(11-20)-oriented hexagonal Pd6RhIn2 surface (space group No. 189) by ML-r2SCAN+rVV10 -> γ_surf 1.75 J m-2
(01-12)-oriented rhombohedral CuSr2PbF8 surface (space group No. 166) by ML-r2SCAN -> γ_surf 0.44 J m-2